formula  symmetry  theory  formation energy [eV atom⁻¹]
Pd8AuSb2  C2/m, monoclinic  ML-r²SCAN  -0.31
Sc2Mg2CuRu2Zn  P-4m2  ML-r²SCAN  -0.28
NiAl2O5  P21/m, monoclinic  ML-r2SCAN+U  -2.32
TbCoSe3  Pmma, orthorhombic  ML-PBEsol  -1.08
NaAuSi2Cl6  R-3, rhombohedral  ML-r²SCAN  -1.25
ZnGeAsP  I212121  ML-r²SCAN  -0.24
Li2FeRhO4  Imma, orthorhombic  ML-r2SCAN+U  -1.71
Si3Sn2PPd  I-4, tetragonal  ML-r2SCAN+rVV10  -0.02
Ca2Ni4MgSn3  P-4m2  ML-r²SCAN  -0.35
HfBe7Ni24W32  I4mm, tetragonal  ML-r²SCAN  -0.06
TiMo  P-3m1, trigonal  ML-r²SCAN  -0.05
MgZnMo2F12  C2/c  ML-r2SCAN+U  -2.91
KGdCaH6  P3, trigonal  ML-r²SCAN  -0.54
Ti5CuGa2  Pbam, orthorhombic  ML-r²SCAN  -0.33
Cu4Pd5Sb5  I-4, tetragonal  ML-r²SCAN  -0.23
LiCuBO3  P-6, hexagonal  ML-r2SCAN+U  -1.97
Cu3AsP  I4mm  ML-r2SCAN+rVV10  0.03
CaEuO2  C2/m  ML-HSE06  -2.91
Ba13Sc2Bi12Se33S4  Cmcm, orthorhombic  ML-r2SCAN+rVV10  -1.38
Na4Ni3Sn3Sb2O16  Cm, monoclinic  ML-r2SCAN+U  -1.74
YSc2TaN  P4/mmm, tetragonal  ML-r²SCAN  -0.69
La2MgPbO6  R-3, rhombohedral  ML-r²SCAN  -2.78
SrNbTe4  P-1  ML-r2SCAN+D4  -0.88
La2MgBe3Al4  P-4m2, tetragonal  ML-r²SCAN  -0.28